WC in Immm, (112) surface by ML-DFT-PBEsol => electron work function 4.83 eV